Machine-learning estimates, not calculations

Crystal; Functional; Work of separation [J/m²]
VIr3 (111)/Bi (0001) junction; estimated r2SCAN+rVV10; 1.6